Ca2MgIn2 (space group Amm2, no. 38) | ML-r²SCAN | ε2^inter(0.5 eV) 40.6